Output of a DFT surrogate for possibly hypothetical materials.

Calculations on amorphous YTiO<sub>x</sub> (Y:Ti = 51:49) with ML-r2SCAN (remark: a learned potential made the glass) yield a zero-frequency dielectric constant of 23.

Calculations on amorphous P52Al30Sn10Zn8 oxide with ML-r2SCAN (remark: a learned potential made the glass) yield a zero-frequency dielectric constant of 5.9.

With ML-r2SCAN, we obtain for amorphous In76Zn24 oxide (remark: a learned potential made the glass) a zero-frequency dielectric constant of 15.

Calculations on amorphous InNaSnWO<sub>x</sub> (In:Na:Sn:W = 67:14:12:7) with ML-r2SCAN (remark: a learned potential made the glass) yield a zero-frequency dielectric constant of 16.